Estimates, from a fitted model

Columns: ML-estimated T_m [K]; ML-estimated thermal conductivity κ [W/mK]; ML-estimated volume per atom [Å³ per atom]
Al2CuBr8 = 472, 0.79, 31.3
NdGdO3 = 2445, 2.09, 14.96
ZnCuAs = 1066, 8.4, 15.87
Ni0.86Zn0.14 = 1473, 78, 11.25
ClBr = 219, 1.24, 30.6
SrSn2 = 1144, 2.18, 32.0
K3NdF6 (Fm-3m, cubic) = 1293, 1.84, 19.29
CdCu2 (I4122) = 1034, 165, 14.45
chromium(VI) fluoride = 259, 1.57, 13.44
BaErBr3Cl2 = 949, 0.60, 29.8
K3PrBr6 = 914, 0.67, 36.3
LiMgH3 (Pm-3m, cubic) = 871, 7.4, 9.27
C0.99Si0.01 = 2332, 1421, 5.81
Au0.91Zr0.09 = 1306, 37.1, 17.16
CsAs3 = 812, 0.98, 36.0
Li8Sn0.9Mn0.1O6 = 1431, 5.0, 8.71